Estimates for ideal, clean interfaces

surrogate r2SCAN+rVV10 run on Pm-3m HoTl(111) on Pm-3m YMg(110) finished: work of separation = 1.87 J/m²
surrogate r2SCAN+rVV10 run on Li₂CN₂(101) [I4/mmm] deposited on MgAl₂Se₄(0001) [R3̄m] finished: work of separation = 0.28 J/m²
surrogate r2SCAN+rVV10 run on Mo₃Ge(100) [Pm3̄n] deposited on ZnGa₂Se₄(100) [I4̄] (remark: this method failed a lab check: work of separation) finished: work of separation = 2.05 J/m²
surrogate r2SCAN+rVV10 run on Li₂PdO₂(011) [Immm] deposited on CaNb₂O₄(010) [Pbcm] finished: work of separation = 1.3 J/m²
surrogate r2SCAN+rVV10 run on ZnSe(110) [F4̄3m] deposited on NaBr(110) [Fm3̄m] finished: work of separation = 0.63 J/m²
surrogate r2SCAN+rVV10 run on Mo₂C(101) [Pbcn] deposited on MoGe₂(001) [Pnma] finished: work of separation = 4.29 J/m²
surrogate r2SCAN+rVV10 run on AlB₂(101̄1) [P6/mmm] deposited on Ca₂PI(0001) [R3̄m] (remark: this method failed a lab check: work of separation) finished: work of separation = 0.25 J/m²
surrogate r2SCAN+rVV10 run on SrGd₂O₄(001) [Pnma] deposited on BeS(110) [F4̄3m] finished: work of separation = 1.16 J/m²
surrogate r2SCAN+rVV10 run on CrN(100) [Fm3̄m] deposited on Li₃TaO₄(001) [C2/c] finished: work of separation = 3.03 J/m²
surrogate r2SCAN+rVV10 run on Ni(111) [Fm3̄m] deposited on AlInN₂(010) [Pmc2₁] [wurtzite (10-10)] (remark: this method failed a lab check: work of separation) finished: work of separation = 2.41 J/m²
surrogate r2SCAN+rVV10 run on PdHg(101) [P4/mmm] deposited on SnTe(110) [Fm3̄m] (remark: this method failed a lab check: work of separation) finished: work of separation = 1.01 J/m²
surrogate r2SCAN+rVV10 run on Mn₂Au(103) [I4/mmm] deposited on CuGaSe₂(110) [I4̄2d] (remark: this method failed a lab check: work of separation) finished: work of separation = 1.51 J/m²
surrogate r2SCAN+rVV10 run on Pr(0001) [P6₃/mmc] deposited on Nb₂O₅(100) [C2/c] (remark: this method failed a lab check: work of separation) finished: work of separation = 2.28 J/m²
surrogate r2SCAN+rVV10 run on PtCoO₂(0001) [R3̄m] deposited on Fe₃Al₂Si₄(010) [Cmcm] finished: work of separation = 5.54 J/m²
surrogate r2SCAN+rVV10 run on Ti₆O(101̄0) [P3̄1c] deposited on Si₂N₂O(110) [Cmc2₁] (remark: this method failed a lab check: work of separation) finished: work of separation = 3.69 J/m²
surrogate r2SCAN+rVV10 run on R-3m Ca2PI(10-14) on F-43m ScPtSb(110) finished: work of separation = 0.85 J/m²
surrogate r2SCAN+rVV10 run on NdCd(100) [Pm3̄m] deposited on LaBi(100) [Fm3̄m] finished: work of separation = 1.34 J/m²
surrogate r2SCAN+rVV10 run on ZrO₂(210) [Pca2₁] deposited on CuAlS₂(101) [I4̄2d] finished: work of separation = 1.52 J/m²
surrogate r2SCAN+rVV10 run on Fm-3m Ag(111) on P63/mmc Zn(0001) finished: work of separation = 1.68 J/m²
surrogate r2SCAN+rVV10 run on Zn(0001) [P6₃/mmc] deposited on CoSi(111) [P2₁3] finished: work of separation = 2.72 J/m²
surrogate r2SCAN+rVV10 run on ScRh₃(110) [Pm3̄m] deposited on Ti₂InN(0001) [P6₃/mmc] finished: work of separation = 5.48 J/m²
surrogate r2SCAN+rVV10 run on Rb₂S₃(100) [Cmc2₁] deposited on Sc₂Se₃(001) [Fddd] finished: work of separation = 0.77 J/m²
surrogate r2SCAN+rVV10 run on MoSi₂(101) [I4/mmm] deposited on SrN₆(001) [Fddd] (remark: this method failed a lab check: work of separation) finished: work of separation = 0.87 J/m²
surrogate r2SCAN+rVV10 run on LaZn₅(101̄0) [P6/mmm] deposited on Zr₃AlN(001) [Cmcm] finished: work of separation = 2.75 J/m²